Provenance: each value below was estimated by a machine-learned model emulating the named method, and none was calculated or measured. Some random noise has been added.

Estimated work of adhesion (energy per area to part the interface into relaxed surfaces, leaving the impurity where the energy is lower) for a film of Mo(110) on TiO2-terminated cubic perovskite-type SrTiO₃(001) with Mg at an areal density of 3.3 nm^-2 at the interface (remark: not checked against measurements) (estimated r2SCAN): 1.1 J m⁻².
The entry for wolframite-type InTaO₄(1̄11) covered first with a sheet density of 7.0e14 Cl atoms per cm² and then with Pd(001) (remark: this method failed a lab check: a work of adhesion's change between two substrates) records the estimated r²SCAN+rVV10 impurity-modified work of separation as 0.4 J m⁻².
The impurity-modified work of separation for Bi(0001) on V-terminated aluminium diboride-type VB₂(0001) with Mn impurities at 5.7e14 cm⁻² where the two meet (remark: this method has passed no lab check, and failed one on pairs that react), according to estimated r²SCAN+rVV10, is 2.20 J m⁻².
Using estimated r²SCAN+rVV10, we find that the relaxed work of separation (impurity left on the energetically preferred surface) for the Rh(111)/O-terminated delafossite-type PdCoO₂(0001) stack with a sheet density of 4.2e14 N atoms per cm² between the layers (remark: this method has passed no lab check, and failed one on pairs that react) is about 2.4 J m⁻².
If you need the relaxed work of separation (impurity left on the energetically preferred surface) for an interface holding Cl at an areal density of 7.0 nm^-2 between Pd(001) and wolframite-type InTaO₄(1̄11) (remark: not checked against measurements), estimated r2SCAN gives 0.06 J m⁻².
As for rock salt-type TiN(110) coated with Ca(111), with an amount of N equivalent to 0.38 ML at the boundary (remark: not checked against measurements), the relaxed work of separation with estimated r2SCAN comes out at 2.81 J m⁻².
Applied to the Al₃Sc(111)-on-fluorite-type CaF₂(111) interface carrying N impurities at 7.9e14 cm⁻² (remark: this method failed a lab check: a work of adhesion's change between two substrates), estimated r²SCAN+rVV10 gives the work of separation as 0.91 J m⁻².
The estimated r2SCAN result for the interfacial work of separation of the Ir(111)/rhombohedral MoB2-type MoB₂(011̄2) interface with 0.86 ML of F (remark: not checked against measurements) is 0.17 J m⁻².
For the In(101)/V-terminated aluminium diboride-type VB₂(0001) stack with 3/4 ML of O between the layers (remark: not checked against measurements), the estimated r2SCAN relaxed work of adhesion is about 0.8 J m⁻².
Within the estimated r²SCAN+rVV10 approximation, the work of adhesion (energy per area to part the interface into relaxed surfaces, leaving the impurity where the energy is lower) for Pt(001) on O-terminated delafossite-type PdCoO₂(0001) with B at a coverage of 0.91 ML between them (remark: this method has passed no lab check, and failed one on pairs that react) takes the value 4.12 J m⁻².
As for the interface between Rh(001) and ZrO₂(100) (polar orthorhombic hafnia type) containing H at an areal density of 7.8 nm^-2 (remark: this method failed a lab check: a work of adhesion's change between two substrates), the impurity-modified work of separation with estimated r²SCAN+rVV10 comes out at about 1.46 J m⁻².
The interfacial work of separation obtained with estimated r2SCAN for the Al₃Sc(111)/rock salt-type ZrC(001) boundary decorated with 6.0e14 atoms/cm² of Cl (remark: not checked against measurements) is about 0.4 J m⁻².
